Estimated by a model fitted to DFT

formula  space group  system  theory  remark  result
3C-SiC  F-43m  complex of a single In atom replacing C and one Ru atom in place of a host C atom at nearest-neighbour separation  estimated HSE06  -  stabilization energy of the pair in In_C(-1) + Ru_C(+2) → In_C–Ru_C(+1) 1.24 eV
zinc-blende ZnSe  -  Ca substituting for Zn paired with a Cu_i interstitial  ML-HSE06  shallow levels aren't counted  ε(+1/-1) above the valence band maximum 2.33 eV
monoclinic ZrO2  -  complex of Mg on the Zr site and Nb on the Zr site  surrogate HSE06  shallow levels aren't counted  transition level above valence band (-1/-2) 4.24 eV
HfO2  P21/c  mobile interstitial B with charge +1, monoclinic  ML-predicted r2SCAN  -  activation energy for migration 1.27 eV
zinc-blende GaSb  -  Be_i-Na_i complex  surrogate HSE06  -  binding energy of the complex formed via Be_i(0) + Na_i(+1) → Be_i–Na_i(+1) 0.31 eV
HfZrO4  -  interstitial Ca atoms [+2], ordered ferroelectric  estimated r2SCAN  -  diffusion barrier 2.13 eV
hafnon, HfSiO4  -  Mn on the Hf sublattice directly beside Mg substituting for Si  ML-predicted HSE06  shallow levels aren't counted  ε(-1/-2) above the valence band maximum 2.14 eV
monoclinic Ga2O3  -  defect pair of an interstitial vanadium atom and Ga-site Ca  ML-estimated HSE06  shallow levels aren't counted  (+1/0) level relative to the valence band maximum 3.54 eV
TiO2  I41/amd  Mo_i carrying total charge +2, anatase  ML-predicted r2SCAN  -  migration enthalpy 1.46 eV
α-quartz SiO2  -  scandium atom occupying a silicon lattice site complexed with an interstitial vanadium atom  surrogate HSE  shallow levels aren't counted  transition level below conduction band (+1/0) 3.37 eV
orthorhombic Si2N2O  -  nearest-neighbor pair of selenium on the oxygen site and a nitrogen atom occupying an oxygen site  ML-HSE06  shallow levels aren't counted  location of ε(+2/+1) above the valence band edge 0.48 eV
AlN  P63mc  Ba migration by the interstitial mechanism, wurtzite, charge +2  ML-r2SCAN  -  diffusion barrier 1.18 eV
silicon  -  P_Si-Cr_i pair  estimated HSE06  shallow levels aren't counted  +2/+1 transition level relative to the CBM (downward) 0.57 eV
zinc-blende GaP  F-43m  Y atom occupying a Ga site beside La in place of one Ga atom  surrogate HSE06  -  complex binding energy, La_Ga(0) + Y_Ga(0) → La_Ga–Y_Ga(0) -0.05 eV
zinc-blende BAs  -  nearest-neighbor pair of yttrium on the boron site and substitutional silicon on the arsenic sublattice  ML-estimated HSE06  -  binding energy (positive if they attract) (Si_As(-1) + Y_B(0) + h⁺ → Si_As–Y_B(0)) 0.35 eV
In0.5Ga0.5As, with In and Ga in alternate (001) planes (the real alloy is mostly random)  -  Zr_In-V_In pair  estimated HSE06  -  charge-conserving binding energy for Zr_In(+1) + v_In(-2) → Zr_In–v_In(-1) 0.69 eV